Machine-learning estimates, not calculations

- monoclinic gallium(III) oxide, Li_Ga-Re_Ga complex: ML-predicted HSE06 E_b for E_F = E_v + E_g/2 (positive = bound) 1.88 eV
- tetragonal stannous oxide, La_Sn-P_O complex: surrogate HSE06 E_b for neutral defects (positive = bound) 1 eV
- wurtzite aluminum nitride, Cl_N-Zr_Al complex: ML-predicted HSE06 E_b for (Cl_N-Zr_Al)^{0} formed from Cl_N^{0} + Zr_Al^{0} (positive = bound) 1.35 eV
- zircon-type hafnium orthosilicate, Al_Hf-Re_Hf complex: ML-predicted HSE06 E_b for (Al_Hf-Re_Hf)^{2+} formed from Al_Hf^{-} + Re_Hf^{3+} (positive = bound) 0.98 eV
- rutile (titania), Ag_Ti-Cu_Ti complex: ML-estimated HSE06 E_b for (Ag_Ti-Cu_Ti)^{6-} formed from Ag_Ti^{3-} + Cu_Ti^{3-} (positive = bound) -0.5 eV
- sapphire (aluminum oxide), C_O-Cl_i complex: ML-HSE06 E_b for (C_O-Cl_i)^{+} formed from C_O^{0} + Cl_i^{+} (positive = bound) 2.91 eV
- HZO (Pc), N_O-Y_Zr complex, ordered alloy structure: surrogate HSE06 E_b for (N_O-Y_Zr)^{4+} formed from N_O^{5+} + Y_Zr^{-} (positive = bound) 0.92 eV
- wurtzite gallium(III) nitride (P63mc), Cd_Ga-Se_N complex: estimated HSE06 E_b for p-type limit, E_F = E_v (positive = bound) 0.23 eV
- diamond (carbon), Sb_C-Na_i complex: ML-HSE06 E_b for neutral defects (positive = bound) 0.85 eV
- zirconium orthosilicate (I41/amd), In_Si-Na_Si complex: ML-predicted HSE06 E_b for neutral defects (positive = bound) 1.1 eV
- m-hafnia, As_Hf-Mg_Hf complex: surrogate HSE06 E_b for n-type limit, E_F = E_c (positive = bound) -0.9 eV
- diamond cubic Si (Fd-3m), interstitial H next to interstitial Li: ML-estimated HSE06 E_b for (H_i-Li_i)^{0} formed from H_i^{-} + Li_i^{+} (positive = bound) 1.09 eV
- zinc blende indium(III) phosphide (F-43m), As_P-Se_P complex: ML-predicted HSE06 E_b for neutral defects (positive = bound) -0.04 eV
- 4H-silicon carbide (P63mc), B_C-Bi_C complex: ML-predicted HSE06 E_b for n-type limit, E_F = E_c (positive = bound) 0.01 eV
- periclase (magnesia), Al_Mg-Se_O complex: ML-predicted HSE06 E_b for (Al_Mg-Se_O)^{2+} formed from Al_Mg^{+} + Se_O^{+} (positive = bound) -0.23 eV
- monoclinic zirconium dioxide, Sc_Zr-Te_O complex: ML-HSE06 E_b for (Sc_Zr-Te_O)^{3+} formed from Sc_Zr^{-} + Te_O^{4+} (positive = bound) 1.67 eV
- cubic indium(III) oxide, P_In-Cl_i complex: ML-HSE06 E_b for E_F = E_v + E_g/2 (positive = bound) -0.14 eV
- zinc blende aluminum arsenide (F-43m), Li_Al-V_Al complex: surrogate HSE06 E_b for (Li_Al-V_Al)^{2-} formed from Li_Al^{2-} + V_Al^{0} (positive = bound) 0.39 eV
- 2H-molybdenum disulphide (P63/mmc), F_S-Re_Mo complex: surrogate HSE06 E_b for (F_S-Re_Mo)^{-} formed from F_S^{-} + Re_Mo^{0} (positive = bound) 0.37 eV
- zinc blende gallium(III) phosphide (F-43m), Be_Ga-F_P complex: ML-predicted HSE06 E_b for E_F = E_v + E_g/2 (positive = bound) 1.18 eV
- beta-silicon nitride (P63/m), Sn_Si-H_i complex: ML-HSE06 E_b for (Sn_Si-H_i)^{+} formed from Sn_Si^{0} + H_i^{+} (positive = bound) 0.1 eV
- wurtzite ZnO (P63mc), Ag on Zn's site next to Mn on Zn's site: surrogate HSE06 E_b for (Ag_Zn-Mn_Zn)^{2+} formed from Ag_Zn^{+} + Mn_Zn^{+} (positive = bound) 0.33 eV
- cubic boron arsenide (F-43m), Te_As-Te_As complex: estimated HSE06 E_b for neutral defects (positive = bound) -0.53 eV
- wurtzite BeO (P63mc), Si on Be's site next to Si on Be's site: estimated HSE06 E_b for (Si_Be-Si_Be)^{2-} formed from Si_Be^{2-} + Si_Be^{0} (positive = bound) 1.77 eV
- InGaZnO4 (P2/m), Ca on In's site next to Mg on Zn's site, an ordered alloy: ML-predicted HSE06 E_b for (Ca_In-Mg_Zn)^{0} formed from Ca_In^{0} + Mg_Zn^{0} (positive = bound) -0.02 eV
- sphalerite zinc(II) selenide, La_Zn-N_i complex: estimated HSE06 E_b for (La_Zn-N_i)^{+} formed from La_Zn^{+} + N_i^{0} (positive = bound) 0.31 eV
- α-quartz SiO2 (P3221), P on O's site next to a vacancy of Si: ML-HSE06 E_b for p-type limit, E_F = E_v (positive = bound) 11.7 eV
- antiferrodistortive STO, Li_Ti-Cl_i complex: estimated HSE06 E_b for Fermi level at the host's own trapped hole's level (positive = bound) 0.97 eV
- ZB gallium(III) arsenide, N_As-Zr_Ga complex: ML-HSE06 E_b for neutral defects (positive = bound) 0.43 eV